Estimates for ideal, clean interfaces

| compound | theory | remark | W_sep [J/m^2] |
|---|---|---|---|
| strontium (001) deposited on hafnium germanate (001) | ML-predicted r2SCAN+rVV10 | this method failed a lab check: a work of adhesion's change between two substrates | 2.2 |